These calculated values have been blurred a little, so none is exact

gallium nitride (GaN), substitutional Fe on the Ga site complexed with substitutional Li on the Ga site (Fe$_{\mathrm{Ga}}$–Li$_{\mathrm{Ga}}$); approximate DFT-HSE06; pair binding energy for E$_F$ at the VBM (energy released on pairing): 1.04 eV